Note: every value here is a machine-learned estimate of the named method's result; none was calculated or measured. Some random noise has been added.

For Nb(110) deposited over a sheet density of 2.1e14 magnesium atoms per cm² on YB-terminated YB2(11-21) (aluminium diboride structure) (remark: this method has passed no lab check, and failed one on pairs that react), the work of separation (relaxed separated slabs minus the joined interface, per unit area, with the impurity on its preferred side) at the ML-r²SCAN+rVV10 level of theory is 3.1 J/m^2.
The segregation energy (dopant energy at the best interface site minus that inside the semiconductor) for a single vanadium interstitial at the interface that SiGe(100) forms with a-ScTaO4 (remark: an idealized interface; a learned potential made the glass), according to ML-r2SCAN meta-GGA, is -2.4 eV.
Checked the ML-HSE06 hybrid DFT association energy for neutral defects (positive if bound) for a defect pair of a substitutional C impurity at the P site and a substitutional Ba impurity at the Ga site in zinc blende gallium(III) phosphide and got 0.5 eV.
For the complex binding energy (positive if bound) for neutral defects of Bi on N's site next to Br on N's site in wurtzite GaN (P63mc), ML-HSE06 hybrid DFT yields about 0.1 eV.
Note on magnesium on a host lattice site where Ir (fcc) meets Si(111) (remark: an idealized interface): interface segregation energy (referenced to the dopant inside the semiconductor, negative if the best interface site attracts it) with ML-r2SCAN meta-GGA is -2.94 eV.
With the ML-r2SCAN meta-GGA functional, the segregation energy (energy change on moving the dopant from inside the semiconductor to its most stable interface site) for the Se_Si substitutional defect at the plane of contact between Al and Si(110) (remark: an idealized interface) works out to about -2.9 eV.
Next is the defect in Ge made by adding an interstitial fluorine atom to a single C4V defect, where ML-HSE06 hybrid DFT puts the trap binding energy (last interstitial only, all species neutral, positive if trapped) at 1.9 eV.
This section concerns arsenic on a host lattice site in the interfacial region of CaGe/Si(100) (remark: an idealized interface), whose best-site segregation energy in ML-r2SCAN meta-GGA is -1.5 eV.
In ML-HSE06 hybrid DFT, the association energy for neutral defects (energy released on pairing) associated with the Mn-vacancy pair ($\mathrm{Mn_{Mg}}$–$\mathrm{v_{Mg}}$) in B1 magnesium monoxide is about 4.1 eV.
As for one selenium atom in place of a host Ge atom at the interface of Ge(100) with an overlayer of MoNi4 (remark: an idealized interface), the segregation energy (energy change on moving the dopant from inside the semiconductor to its most stable interface site) with ML-r2SCAN meta-GGA comes out at -2.2 eV.
In the ML-r2SCAN meta-GGA description of the Ba/Si(100) heterointerface hosting vanadium at an interstitial site (remark: an idealized interface), the segregation energy per dopant atom is -0.5 eV.
For the Ni(001)/MgO(001) (rock salt structure) interface after the addition of 13.9 chlorine atoms per square nanometre (remark: this method failed a lab check: a work of adhesion's change between two substrates), the ML-r²SCAN+rVV10 work of adhesion (energy per area to part the interface into relaxed surfaces, leaving the impurity where the energy is lower) is 0.52 J/m^2.
